# Output of a DFT surrogate for possibly hypothetical materials

When LaGa16Ni2Ir3Pt4 [P-3m1] is calculated with ML-DFT (r2SCAN), the real part of the dielectric constant at a wavelength of 633 nm is -2.3.

When LaPd4BiAs2 [P4/mmm] is calculated with ML-DFT (r2SCAN), the ε2^inter(1 eV) is 25.1.

When Li5BiMgSi5O16 [C2221] is calculated with ML-DFT (r2SCAN), the cohesive energy Ec is 5.47 eV per atom.

When MAX-phase Zr2InN (0001) on top of rhombohedral Ba3Nb2O8 (0001) is calculated with ML-r2SCAN+rVV10, the interface dipole Δ is 4.13 eV.